Approximate values from a learned model (not first-principles results).

amorphous Ga–Ge–Si–Se–S (22 at.% Ga, 18 at.% Ge, 17 at.% Si, 5 at.% Se and 38 at.% S) by an ML model of a learned potential -> dens. 3.32 g/cm³